Predictions of a model fitted to DFT for possibly hypothetical materials (not first-principles results).

Mg2AgAuAs2 (space group Fm-3m, No. 225)
functional: ML-r2SCAN meta-GGA
rigidity modulus: 20.6 GPa